Output of a DFT surrogate:

[ML-r²SCAN+rVV10] Ba(110) on SnO2(110) (rutile type) (remark: this method failed a lab check): interfacial cleavage energy = 2.61 J m⁻²
[ML-r²SCAN+rVV10] CuAu(101) on TaN-terminated TaN(0001) (ε-TaN structure) (remark: this method failed a lab check): interfacial cleavage energy = 1.84 J m⁻²
[ML-r²SCAN+rVV10] Cd(0001) on K-terminated KMgF3(001) (cubic perovskite type) (remark: this method failed a lab check): interfacial cleavage energy = 0.27 J m⁻²
[ML-r²SCAN+rVV10] Ti(0001) on Ta2C(01−11) (anti-CdI2 type) (remark: this method failed a lab check): interfacial cleavage energy = 4.61 J m⁻²
[ML-r²SCAN+rVV10] Hf(0001) on VB(101) (CrB structure) (remark: this method failed a lab check): interfacial cleavage energy = 4.64 J m⁻²
[ML-r²SCAN+rVV10] Pt(001) on VB(101) (CrB structure) (remark: this method failed a lab check): interfacial cleavage energy = 4.87 J m⁻²
[ML-r²SCAN+rVV10] Re(0001) on Ti-terminated Ti2AlC(0001) (211 MAX type) (remark: this method failed a lab check): interfacial cleavage energy = 5.46 J m⁻²
[ML-r²SCAN+rVV10] Pt3Sn(111) on ZrO2(−111) (baddeleyite structure) (remark: this method failed a lab check): interfacial cleavage energy = 1.04 J m⁻²
[ML-r²SCAN+rVV10] V(110) on LiYF4(112) (scheelite type) (remark: this method failed a lab check): interfacial cleavage energy = 0.82 J m⁻²
[ML-r²SCAN+rVV10] Pd(111) on LiNbO3(11−20) (lithium niobate type) (remark: this method failed a lab check): interfacial cleavage energy = 1.08 J m⁻²
[ML-r²SCAN+rVV10] Pd(001) on Pt-ended PtCoO2(0001) (delafossite structure) (remark: this method failed a lab check): interfacial cleavage energy = 4.92 J m⁻²
[ML-r²SCAN+rVV10] Li(110) on WB(112) (α-MoB type) (remark: this method failed a lab check): interfacial cleavage energy = 2.40 J m⁻²
[ML-r²SCAN+rVV10] Os(0001) on Nb2O5(111) (B-type pentoxide type) (remark: this method failed a lab check): interfacial cleavage energy = 1.43 J m⁻²
[ML-r²SCAN+rVV10] Y(0001) on V-terminated V2AlC(0001) (211 MAX type) (remark: this method failed a lab check): interfacial cleavage energy = 3.28 J m⁻²
[ML-r²SCAN+rVV10] Au(001) on MgTiO3(10−14) (ilmenite type) (remark: this method failed a lab check): interfacial cleavage energy = 0.72 J m⁻²
[ML-r²SCAN+rVV10] Sc(0001) on TiN(110) (rock salt type) (remark: this method failed a lab check): interfacial cleavage energy = 4.00 J m⁻²